Estimates for ideal, clean interfaces

crystal & theory & work of separation [J/m2] \\
\hline
cubic ZnSe(110)/half-Heusler YPtSb(110) interface & ML-estimated r2SCAN+rVV10 & 0.87 \\
orthorhombic PtF$_{4}$(010)/cubic Li$_{2}$Te(111) interface & ML-estimated r2SCAN+rVV10 & 1.58 \\
Cu3Au-type NbIr$_{3}$(100)/orthorhombic Ag$_{3}$Sn(100) interface & ML-estimated r2SCAN+rVV10 & 3.56 \\
tetragonal Zr$_{5}$Te$_{4}$(110)/face-centered cubic Th(100) interface & ML-estimated r2SCAN+rVV10 & 1.55 \\